Please note that all values here are machine-learned estimates of the indicated method's results, not actual calculations or measurements. Some random noise has been added.

ML-estimated r2SCAN+rVV10 puts the work of separation (relaxed, with the impurity staying on whichever surface gives the lower energy) for CaO(110) (rock salt structure) covered first with a sheet density of 3.1e14 Ti atoms per cm² and then with W(110) (remark: this method failed a lab check: a work of adhesion's change between two substrates) at 2.9 J/m².
Using ML-estimated r2SCAN, we find that the relaxed adhesion energy (work per area to split the interface, minimized over which surface keeps the impurity) for Au(111) on V-ended SrVO3(001) (cubic perovskite structure) with 8.0 atoms/nm² of Mn where the two meet (remark: not checked against measurements) is 1.8 J/m².
According to ML-estimated r2SCAN+rVV10, the film-substrate work of separation (including relaxation, with the impurity remaining on the surface where it is more stable) for a layer of Au(001) on a substrate of Y2SiO5(-111) (X2 oxyorthosilicate structure) with a sheet density of 9.2e14 B atoms per cm² sandwiched between them (remark: this method failed a lab check: a work of adhesion's change between two substrates) equals 1.8 J/m2.
The ML-estimated r2SCAN result for the relaxed separation work of the Na(110)/ZrO2(101) (tetragonal zirconia structure) stack with 5.3 atoms/nm² of Cl between the layers (remark: not checked against measurements) is 0.6 J/m2.
Evaluating the interfacial work of separation (both surfaces relaxed, impurity retained by the one that binds it more strongly) for the W(110)/NaF(001) (rock salt structure) junction incorporating Cl impurities at 3.6e14 cm⁻² (remark: not checked against measurements) with ML-estimated r2SCAN gives about 0.04 J/m².
Property: separation energy per unit area (after relaxation, impurity kept on the side that minimizes the energy); system: Pt(111)/Al2O3(0001) (corundum structure) with 1.0e15 atoms/cm² of C between film and substrate (remark: this method failed a lab check: a work of adhesion's change between two substrates); ML-estimated r2SCAN+rVV10 value: 0.8 J/m2.
Checked the ML-estimated r2SCAN relaxed separation energy per unit area for the Ag(111)/La2SiO5(-101) (X1 oxyorthosilicate structure) interface after the addition of Si at an areal density of 9.7 nm^-2 (remark: not checked against measurements) and got about 0.45 J/m2.
Evaluating the interfacial work of separation (both surfaces relaxed, impurity retained by the one that binds it more strongly) for an interface holding 12.1 atoms of N per square nanometre between In(101) and Ni2Si(210) (Co2Si structure) (remark: not checked against measurements) with ML-estimated r2SCAN gives about 0.56 J/m².
For CoAl(110) on Mo-ended Mo3Si(001) (A15 structure) with an amount of O equivalent to 3/4 ML where the two meet (remark: this method has passed no lab check, and failed one on pairs that react), the relaxed work of separation (cost per unit area of detaching the film, with the impurity on the more favourable face) at the ML-estimated r2SCAN+rVV10 level of theory is 1.98 J/m².
The ML-estimated r2SCAN+rVV10 separation energy per unit area (after relaxation, impurity kept on the side that minimizes the energy) for Pb(001) on C40-type TaSi2(11-21) with 12.2 atoms of Zr per square nanometre trapped beneath the film (remark: this method has passed no lab check, and failed one on pairs that react) is 2.2 J/m2.
With the ML-estimated r2SCAN+rVV10 functional, the relaxed interfacial work of separation for the Au(111)/Pd-ended PdCoO2(0001) (delafossite structure) interface after the addition of S at a dose of 2.1e14 cm^-2 (remark: this method has passed no lab check, and failed one on pairs that react) works out to about 2.1 J/m2.
Method: ML-estimated r2SCAN+rVV10; property: relaxed work of separation; structure: Pd(111) in contact with rutile-type TiO2(101) across an interface containing Cl at a coverage of 1/2 ML (remark: this method failed a lab check: a work of adhesion's change between two substrates); value: 0.42 J/m2.
With exchange and correlation described by ML-estimated r2SCAN, the work of separation (relaxed, with the impurity staying on whichever surface gives the lower energy) for the interface between Cu(111) and orthorhombic perovskite-type LaGaO3(100) containing an amount of F equivalent to 1/3 ML (remark: not checked against measurements) is 1.5 J/m2.
